ML-r2SCAN predicts that La3Sn6N11(110) in P4bm (from the bulk band edges) has a VBM depth below vacuum of 4.13 eV. ML-r2SCAN gives Li2Sr2Nb4O13(211) in I4/mmm (from the bulk band edges) a VBM depth below vacuum of 6.57 eV. ML-HSE06 predicts that a (001) slab of MnInO(AsO4) in P-1 (from the bulk band edges) has a VBM depth below vacuum of 7.02 eV. ML-r2SCAN predicts that CsLi2As(110) in I41/amd (from the bulk band edges) has a VBM depth below vacuum of 2.53 eV.